Learned estimates of DFT results for materials that may not exist (not calculations):

ML-r²SCAN+rVV10 predicts that bct In(101) deposited on triclinic In4Sn3O12(001) (remark: this method failed a lab check) has a work of separation of 1.31 J/m². ML-r²SCAN+rVV10 gives C2/c LuNbO4(110) on P6322 SrTa4O11(10-12) (remark: this method failed a lab check) a work of separation of 2.04 J/m². ML-r²SCAN+rVV10 predicts that rhombohedral Ni3Se2(01-12) deposited on cubic MnO(100) (remark: this method failed a lab check) has a work of separation of 0.87 J/m². ML-r²SCAN+rVV10 gives cubic PtP2(100) deposited on TiO2(100) [P4_2/mnm] (remark: this method failed a lab check) a work of separation of 0.86 J/m². ML-r²SCAN+rVV10 gives cubic PtP2(100) deposited on tetragonal Ba2OTe(001) (remark: this method failed a lab check) a work of separation of 0.61 J/m². ML-r²SCAN+rVV10 predicts that tetragonal BaTiO3(100) deposited on cubic CdSe(110) (remark: this method failed a lab check) has a work of separation of 0.54 J/m². ML-r²SCAN+rVV10 gives Im-3m Na(110) on I-42d ZnSnP2(101) (remark: this method failed a lab check) a work of separation of 1.19 J/m². ML-r²SCAN+rVV10 predicts that tetragonal Ba2ZnN2(110) deposited on cubic CaO(100) (remark: this method failed a lab check) has a work of separation of 0.60 J/m². ML-r²SCAN+rVV10 predicts that cubic ScSb(100) deposited on orthorhombic Ca3GeO(121) (remark: this method failed a lab check) has a work of separation of 0.83 J/m². ML-r²SCAN+rVV10 predicts that Cmcm ZrSi2(001) on Pnma Ca2Ge(001) (remark: this method failed a lab check) has a work of separation of 1.49 J/m². ML-r²SCAN+rVV10 gives ζ-Fe2N-type W2C(010) deposited on orthorhombic GeS(100) (remark: this method failed a lab check) a work of separation of 2.30 J/m². ML-r²SCAN+rVV10 predicts that hexagonal MoS2(0001) deposited on SiC(111)B [F-43m] (remark: this method failed a lab check) has a work of separation of 0.68 J/m². ML-r²SCAN+rVV10 gives cubic TiN(100) deposited on orthorhombic Si2CN4(100) (remark: this method failed a lab check) a work of separation of 1.37 J/m². ML-r²SCAN+rVV10 gives rhombohedral TlErS2(0001) deposited on cubic Ge(111) (remark: this method failed a lab check) a work of separation of 0.51 J/m². ML-r²SCAN+rVV10 gives ε-GaSe(0001) deposited on TiO2(112) [I4_1/amd], coincidence cell 2 (remark: this method failed a lab check) a work of separation of 0.23 J/m². ML-r²SCAN+rVV10 gives cubic PrH2(111) deposited on rhombohedral PdCoO2(0001), coincidence cell 2 (remark: this method failed a lab check) a work of separation of 3.81 J/m².